{"compound": "Li₂SiO₃(100) covered by NiAl(110)", "method": "ML-r2SCAN+rVV10 with HSE06 band edges", "Schottky barrier Φn [eV]": 3.24}
{"compound": "Al₄La₂Ca₂Sr₄O₁₅", "space_group": "P1, #1", "method": "ML-DFT (r2SCAN)", "formation enthalpy [eV/atom]": -3.36}
{"compound": "Sc₆SnTe₈", "space_group": "P2/m, #10", "method": "ML-DFT (r2SCAN)", "bulk modulus B [GPa]": 45.8}
{"compound": "GaMnFe₂", "space_group": "I4/mmm, #139", "method": "ML-DFT (r2SCAN)", "ħω_p [eV]": 3.91}
{"compound": "Mg2MnO4", "space_group": "I41/amd", "system": "Mg migration by the vacancy mechanism, charge: 2, path: the easiest", "method": "ML-HSE06 on a learned potential's paths", "migration energy [eV]": 0.78}
{"compound": "In₂Si₂O₇(110) [C2/m]/BaTiO₃(110) [P4mm] heterojunction", "method": "ML-r2SCAN+rVV10 with HSE06 band edges", "valence band offset of In₂Si₂O₇ with respect to BaTiO₃ [eV]": -0.83}
{"compound": "TcRbLiCl₆", "space_group": "P-42₁m, #113", "method": "ML-hybrid DFT (HSE06)", "predicted VBM–CBM gap [eV]": 3.14}
{"compound": "Y3TaGa2Cu3", "space_group": "P-3m1", "method": "ML-DFT (r2SCAN)", "predicted VBM–CBM gap [eV]": 0.00}
{"compound": "Cr₂CaON₂ (11-21) surface", "space_group": "P-3m1, #164", "method": "ML-DFT (r2SCAN)", "surface energy [J m⁻²]": 1.51}
{"compound": "MnSb₂Te₄ bilayer", "method": "ML-r2SCAN+rVV10", "remark": "this method failed a lab check", "work of adhesion (Wad) [J m⁻²]": 0.314}
{"compound": "Mo₄BiCs₅O₁₆", "space_group": "C2/c, #15", "method": "ML-DFT (r2SCAN)", "formation enthalpy [eV/atom]": -2.18}
{"compound": "amorphous hafnium lanthanum yttrium oxide (La/(Hf+La+Y) = 0.38, Y/(Hf+La+Y) = 0.07)", "method": "ML-r2SCAN with HSE06's shift", "remark": "a learned potential made the glass; this method failed a lab check", "predicted Eg (Tauc) [eV]": 5.45}
{"compound": "WO₂(111) covered by Ga(010)", "method": "ML-r2SCAN+rVV10", "remark": "this method failed a lab check", "separation work [J m⁻²]": 1.36}
{"compound": "Mg₅Si₂N₆", "space_group": "C2/m, #12", "system": "Siᵢ", "method": "ML-DD-RSH-CAM", "remark": "further charges may be stable", "acceptor ionization energy (0/-1) [eV]": 3.51}
{"compound": "BaZn₂P₂O₈", "space_group": "P2₁/c, #14", "system": "In_Zn", "method": "ML-hybrid DFT (HSE06)", "remark": "further charges may be stable", "acceptor ionization energy (0/-1) [eV]": 4.47}
{"compound": "Cd₄Cr₃MnF₂₈", "space_group": "P-4, #81", "method": "ML-r2SCAN+rVV10", "bulk modulus B [GPa]": 29.2}